Read every value below as a machine-learned estimate of what the stated method would give, not as a calculation or measurement. Some random noise has been added.

Surrogate HSE puts the binding energy (positive if they attract) (between neutral defects) for the S-vacancy pair (S_O–V_Ga) in monoclinic Ga2O3 at about 3.4 eV.
The value we adopt for the surrogate HSE pair binding energy of a complex of a single C atom replacing S and one H atom adsorbed on the sheet at nearest-neighbour separation in single-layer MoS2 (remark: all defects neutral) is 3.24 eV.
With the surrogate HSE functional, the Eb (neutral defects, > 0 is attractive) for a W_Al-In_Al pair in AlAs works out to 0.2 eV.
The predicted binding energy (positive if they attract) (between neutral defects) for the complex formed by Cr incorporated on the Al sublattice and interstitial Cl in aluminum nitride, using surrogate HSE, is 1.1 eV.
Entry for arsenic on the aluminum site neighboring a scandium interstitial in theta-alumina: surrogate HSE E_bind for neutral pair from neutral constituents (positive means attraction) = 2.56 eV.
The binding energy E_b (energy cost of separating the pair) for neutral defects that surrogate HSE assigns to the complex formed by the Mo interstitial and the vanadium interstitial in zinc blende cadmium telluride (F-43m) is 3.48 eV.
Our surrogate HSE estimate of the binding energy (positive if they attract) (between neutral defects) for a C interstitial defect paired with a Sr substitutional on Ga (C_{i}–Sr_{Ga}) in CuAu-I ordered GaInAs2 (P-4m2, #115, an ordered alloy) is about 1.2 eV.
The binding energy (positive if they attract) (between neutral defects) for F_O-Fᵢ in quartz-type GeO₂, according to surrogate HSE, is 4.1 eV.
For a system consisting of the palladium interstitial paired with an antimony dopant on an oxygen site in rutile SnO<sub>2</sub> (P4<sub>2</sub>/mnm), the surrogate HSE pair binding energy for neutral pair from neutral constituents (isolated defects minus complex) is about 2.2 eV.
The table lists the surrogate HSE E_bind (neutral pair from neutral constituents, positive = bound) for C on O's site next to N on O's site in ZrSiO4 (I41/amd) as 1.16 eV.
If surrogate HSE is used for the Sr_Sn–Te_O pair in cassiterite (SnO2), the resulting E_bind (isolated defects minus complex) for neutral pair from neutral constituents is 3.3 eV.
The entry for the first-neighbour pair formed by a single Ni adatom and an added Ti atom on top of the layer in single-layer MoSe2 records the surrogate HSE binding energy (energy released when two neutral defects form a neutral pair) as 2.0 eV.
For a system consisting of Co replacing Zr adjacent to Nb at an interstitial site in monoclinic ZrO2, the surrogate HSE binding energy E_b for neutral pair from neutral constituents (positive means attraction) is 7.2 eV.
The surrogate HSE prediction for the binding energy (positive if they attract) (between neutral defects) of F_Se–Hf_i in 2H-tungsten diselenide is 2.43 eV.
Based on surrogate HSE, the pair binding energy (neutral defects, energy released on pairing) for B on Ga's site next to La on Ga's site in β-Ga2O3 (C2/m) is estimated at about 0.91 eV.
The surrogate HSE prediction for the pairing energy (isolated defects minus complex) for neutral defects of Cl on N's site next to Mg on B's site in BN (F-43m) is 5.3 eV.
Turning to the Se–N complex (Se_O–N_i) in HfO2 (hafnia) (#29), the surrogate HSE association energy (energy cost of separating the pair) for neutral pair from neutral constituents amounts to 0.7 eV.
What does surrogate HSE give for the pairing energy for neutral pair from neutral constituents (> 0 is attractive) of the complex formed by an As substitutional on O and a N substitutional on O in wurtzite BeO (P63mc)? about 2.5 eV.
